Estimated by a model fitted to DFT

estimated r²SCAN+rVV10 predicts that monoclinic TaTe₂(201̄) covered by hexagonal Zr(0001) has a work of separation of 1.9 J/m^2.

estimated r²SCAN+rVV10 predicts that P-6m2 MoP(10-10) on C2/m Sc2Si2O7(010) (remark: this method failed a lab check: work of separation) has a work of separation of 0.7 J/m^2.

estimated r²SCAN+rVV10 predicts that tetragonal BaWO₄(112) covered by β-WP₂(021) (remark: this method failed a lab check: work of separation) has a work of separation of 0.6 J/m^2.

estimated r²SCAN+rVV10 predicts that zircon-type HfSiO₄(101) covered by rhombohedral PdCoO₂(011̄5) (remark: this method failed a lab check: work of separation) has a work of separation of 1.4 J/m^2.

estimated r²SCAN+rVV10 gives hexagonal V₂AlC(0001) covered by hexagonal Sr(101̄1) a work of separation of 2 J/m^2.

estimated r²SCAN+rVV10 predicts that orthorhombic Ba₂PdF₆(100) covered by loellingite FeAs₂(010) has a work of separation of 0.7 J/m^2.

estimated r²SCAN+rVV10 predicts that Pm-3m AuZn(111) on Pmn21 Cu3PSe4(010) (remark: this method failed a lab check: work of separation) has a work of separation of 1 J/m^2.

estimated r²SCAN+rVV10 gives C2221 Y3TaO7(010) on I-4 ZnGa2S4(100) a work of separation of 1 J/m^2.

estimated r²SCAN+rVV10 gives hexagonal SrCuAs(101̄0) covered by bcc Na(110) (remark: this method failed a lab check: work of separation) a work of separation of 0.6 J/m^2.

estimated r²SCAN+rVV10 predicts that cubic CdF₂(111) covered by γ′-Cu₃Al(100) (remark: this method failed a lab check: work of separation) has a work of separation of 0.9 J/m^2.

estimated r²SCAN+rVV10 gives hexagonal Zn(0001) covered by monoclinic ZrTe₃(101̄) a work of separation of 0.7 J/m^2.

estimated r²SCAN+rVV10 predicts that trigonal AlPO₄(0001) covered by orthorhombic Sr₂Ge(001) has a work of separation of 2.2 J/m^2.